* Cr8Cl7O8F (P1, No. 1), (110) facet: ML-r²SCAN+rVV10 ionization potential 6.02 eV
* YIn3O6 (yttrium indium oxide) (Ia-3, No. 206), (111) facet: ML-r²SCAN ionization potential 6.18 eV